compound & functional & remark & ΔEv (first layer relative to the second layer) [eV] \\
\hline
β-Ga2O3/β-AlIn0.25Ga0.75O3 on β-In0.25Ga1.75O3(010) & an ML model of a dielectric-dependent hybrid with spin–orbit coupling & this method failed a lab check & 0.1 \\
junction between LaSc0.75Y0.25O3 and AgSbO3 on a (001) Ba0.5Pb0.5ZrO3 substrate & an ML model of a dielectric-dependent hybrid with spin–orbit coupling & this method failed a lab check & -0.7 \\
CaHfO3/Y0.5Bi0.5ScO3 on SrHf0.25Ti0.75O3(001) & an ML model of a dielectric-dependent hybrid with spin–orbit coupling & this method failed a lab check & -1.4 \\
junction between Sr0.5Pb0.5TiO3 and K0.5Ag0.5TaO3 on a (001) CaTiO3 substrate & an ML model of a dielectric-dependent hybrid with spin–orbit coupling & this method failed a lab check & 0.9 \\
junction between β-Al1.25Ga0.75O3 and β-Al0.75In0.25GaO3 on a (−201) β-Al0.5Ga1.5O3 substrate & an ML model of a dielectric-dependent hybrid with spin–orbit coupling & this method failed a lab check & -0.4 \\
junction between BaZrO3 and Y0.5Bi0.5ScO3 on a (001) SrTiO3 substrate & an ML model of a dielectric-dependent hybrid with spin–orbit coupling & this method failed a lab check & -1.4 \\
KNbO3/CaTiO3 on SrTiO3(001) & an ML model of a dielectric-dependent hybrid with spin–orbit coupling & this method failed a lab check & -0.1 \\
LaGa0.5Sc0.5O3/K0.5Ag0.5TaO3 on SrZr0.25Sn0.75O3(001) & an ML model of a dielectric-dependent hybrid with spin–orbit coupling & this method failed a lab check & -0.2 \\